Predictions of a model fitted to DFT

Ba3 Cr1 O9 Ti2 (#46) was studied in ML-r2SCAN+U, where its hole effective mass equals 4 mₑ.
Ca2 Mo1 O5 (#1) was studied in ML-r²SCAN, where its hole effective mass equals 7 mₑ.
Mn4 O12 Rh1 Sb2 V1 (#2) was studied in ML-r2SCAN+U, where its hole effective mass equals 6 mₑ.
Ca3 Mo1 O5 (#4) was studied in ML-r²SCAN, where its hole effective mass equals 8 mₑ.
O6 Tl2 W1 (#41) was studied in ML-r²SCAN, where its hole effective mass equals 2.6 mₑ.
Within ML-r²SCAN, Ca15OsO16 (P2221) is found to have a hole effective mass of 13 mₑ.
Within ML-r2SCAN+rVV10, C₂H₄N₃O₄PZn (#29) is found to have a hole effective mass of 10 mₑ.
Within ML-r2SCAN+U, Cs₂Nb(CrO₄)₂·2H₂O (#14) is found to have a hole effective mass of 28 mₑ.
C₆H₈Cl₂O₄Pb₂ (#14) was studied in ML-r2SCAN+rVV10, where its hole effective mass equals 2.1 mₑ.
Within ML-r²SCAN, monoclinic LuAM is found to have a hole effective mass of 11 mₑ.
Within ML-r2SCAN+rVV10, without spin-orbit coupling, averaged at 300 K, over all directions, Mn1 O4 Y1 (#14) is found to have a mean hole effective mass m_h* of 4 mₑ.
Within ML-r²SCAN, H2 O2 Se3 Y4 (#4) is found to have a hole effective mass of 1.2 mₑ.
Cl6 Cr1 K1 Tl2 (#225) was studied in ML-r2SCAN+U+rVV10, where its hole effective mass equals 2.9 mₑ.
Within ML-r2SCAN+rVV10, Ga2HfBr6 (I-43m) is found to have a hole effective mass of 2.1 mₑ.
Within ML-r2SCAN+rVV10, Sr2LaPaAs4 (P2/m) is found to have a hole effective mass of 0.6 mₑ.
Within ML-r²SCAN, Al3In3Cu2Ag4Se12 (I-42m) is found to have a hole effective mass of 1.2 mₑ.